# Estimates from a network trained on simulations for possibly hypothetical materials

B10 Cu1 Fe2 Ir1 Mn2 in P4/nmm, #129 / ML-r2SCAN / volume-normalised absorption cross-section of a small spherical particle in water over 700–1350 nm: 4.3 μm²/μm³
Pr$_{2}$AuZn$_{5}$ in Cmcm / ML-r2SCAN / volume-normalised absorption cross-section of a small spherical particle in water over 700–1350 nm: 4.3 μm²/μm³
Ir$_{4}$Nb$_{3}$Ru in Pmmm / ML-r2SCAN / volume-normalised absorption cross-section of a small spherical particle in water over 700–1350 nm: 4.1 μm²/μm³
Sr$_{6}$HfZr$_{2}$Pd$_{5}$ in P321 / ML-r2SCAN / volume-normalised absorption cross-section of a small spherical particle in water over 700–1350 nm: 7.1 μm²/μm³
TiV$_{4}$Al$_{5}$ in P4/mmm / ML-r2SCAN / volume-normalised absorption cross-section of a small spherical particle in water over 700–1350 nm: 5.0 μm²/μm³
Al2Zn2NiPdRhAu in P4mm / ML-r2SCAN / volume-normalised absorption cross-section of a small spherical particle in water over 700–1350 nm: 4.8 μm²/μm³
Ca$_{2}$Cu$_{4}$Ga$_{3}$Ge in P$\bar{4}$m2 / ML-r2SCAN / volume-normalised absorption cross-section of a small spherical particle in water over 700–1350 nm: 3.4 μm²/μm³
Sc$_{2}$V$_{8}$ZnCo in P4/mmm / ML-r2SCAN / volume-normalised absorption cross-section of a small spherical particle in water over 700–1350 nm: 3.9 μm²/μm³
Ba$_{3}$Pd$_{2}$Ga$_{2}$ in Immm / ML-r2SCAN / volume-normalised absorption cross-section of a small spherical particle in water over 700–1350 nm: 6.5 μm²/μm³
NbP$_{4}$Pd in P6$_{3}$/mcm / ML-r2SCAN / volume-normalised absorption cross-section of a small spherical particle in water over 700–1350 nm: 4.6 μm²/μm³
Mn$_{2}$Ni$_{3}$AsW in I4/mmm / ML-r2SCAN / volume-normalised absorption cross-section of a small spherical particle in water over 700–1350 nm: 4.0 μm²/μm³
InIr$_{6}$Au$_{2}$N$_{2}$ in I4/mmm / ML-r2SCAN / volume-normalised absorption cross-section of a small spherical particle in water over 700–1350 nm: 3.8 μm²/μm³